# Properties predicted by machine learning for real and hypothetical materials

Q: What does ML-r²SCAN and r²SCAN+rVV10 give for Na2CuSbS4 (No. 121)?
A: The static dielectric constant is 10.9.